Estimates from a network trained on simulations for materials that may not exist.

ML-DFT (r2SCAN) predicts that the (10-10) surface of RaZnCO3F2 in P63/m, No. 176 has a surface energy of 0.7 J m-2.
ML-r2SCAN+rVV10 gives the (10-11) surface of Zr3SeS5 in P31m, No. 157 a surface energy of 0.6 J m-2.
ML-DFT (r2SCAN) predicts that the (11-20) surface of PbSr2 in P-62m, No. 189 has a surface energy of 0.6 J m-2.
ML-DFT (r2SCAN) gives the (010) surface of V4TeB in Cmcm, No. 63 a surface energy of 1.2 J m-2.